Task: estimate the ML-DFT (r2SCAN) result for Sc₃Zn₄Ga₂ (C2/m, no. 12).
Answer: stiffness coefficient c13 44 GPa

Task: estimate the ML-DFT (r2SCAN) result for SrY₂Pd₂ (C2/c, no. 15).
Answer: ε2^inter(1.25 eV) 23.8

Q: What does ML-DFT (r2SCAN) give for Sr₂CoPdIn₄ (Amm2, no. 38)?
A: The MFA critical temperature Tc is 244 K.

Task: estimate the ML-r2SCAN+rVV10 result for Ca2Sr2As2O (P-1).
Answer: vibrational Helmholtz energy A_vib at 50 K 31.1 meV atom⁻¹